# Values estimated by a neural network (not simulated directly)

When Au2In3IrScY2 [Amm2] is calculated with ML-r²SCAN, the elastic anisotropy index Aᵁ is 0.92.
When La4Ge3Si [Pmm2] is calculated with ML-r²SCAN, the elastic anisotropy index Aᵁ is 0.58.
We ran ML-r²SCAN on Ir7P4Y3 [C2/m] and found that its elastic anisotropy index Aᵁ is 0.163.
We ran ML-r²SCAN on F6Rb2Sc [P-1] and found that its elastic anisotropy index Aᵁ is 1.45.
When LaPS [Immm] is calculated with ML-r²SCAN, the elastic anisotropy index Aᵁ is 0.52.
We ran ML-r2SCAN+U on Rb2Co(SbO3)2Cl2 [Pnnm] and found that its elastic anisotropy index Aᵁ is 1.42.
When Al2PtZr [Cmcm] is calculated with ML-r²SCAN, the elastic anisotropy index Aᵁ is 0.56.
When InGaSnH6 [P3m1] is calculated with ML-r2SCAN+rVV10, the elastic anisotropy index Aᵁ is 1.66.
When Ir2LaSi [Cmcm] is calculated with ML-r²SCAN, the elastic anisotropy index Aᵁ is 0.211.
When SrLaCu2Si2 [P-3m1] is calculated with ML-r²SCAN, the elastic anisotropy index Aᵁ is 0.227.
We ran ML-r²SCAN on Ni30OsSi9 [Cm] and found that its elastic anisotropy index Aᵁ is 0.41.
We ran ML-r²SCAN on Ag4InIr [C2/m] and found that its elastic anisotropy index Aᵁ is 1.99.
We ran ML-r2SCAN+rVV10 on ScMnAlSnTe6 [Pc] and found that its elastic anisotropy index Aᵁ is 0.66.
When C22Fe3Hf7Nb35 [C2/m] is calculated with ML-r²SCAN, the elastic anisotropy index Aᵁ is 0.241.
When AlSbSc6 [Pm-3] is calculated with ML-r²SCAN, the elastic anisotropy index Aᵁ is 0.236.
We ran ML-r2SCAN+rVV10 on GeMnTe4 [P4/mbm] and found that its elastic anisotropy index Aᵁ is 2.08.
We ran ML-r²SCAN on CCo2Zn [R3m] and found that its elastic anisotropy index Aᵁ is 0.34.
When Cu2PdRh [P4/mmm] is calculated with ML-r²SCAN, the elastic anisotropy index Aᵁ is 3.0.
We ran ML-r2SCAN+U on F5KLiTi [P4/nmm] and found that its elastic anisotropy index Aᵁ is 0.88.
When Ti4MnZnC2 [P-6m2] is calculated with ML-r²SCAN, the elastic anisotropy index Aᵁ is 0.223.
When B3H18MgN2Sc [P6_3/m] is calculated with ML-r²SCAN, the elastic anisotropy index Aᵁ is 0.44.
We ran ML-r²SCAN on NbPd5 [Cmmm] and found that its elastic anisotropy index Aᵁ is 0.61.
We ran ML-r²SCAN on Al3Ge2NiSc3 [P-62m] and found that its elastic anisotropy index Aᵁ is 0.240.
We ran ML-r²SCAN on Ge3Lu [R3] and found that its elastic anisotropy index Aᵁ is 0.29.